A fitted model's guesses for known or invented materials (not simulated directly).

[ML-r²SCAN with HSE06 band edges] Sr2ZnS3 (Imm2), La on Sr's site, in the growth that favours it most (remark: further charges may be stable): formation energy (EF = Eg/2) = -0.44 eV
[ML-r²SCAN+rVV10 with HSE06 band edges] ordered Cd0.5Zn0.5Te (I-42d), manganese at the zinc position (MnZn), in the growth limit that most favours this defect (remark: further charges may be stable): formation energy (EF = Eg/2) = -0.07 eV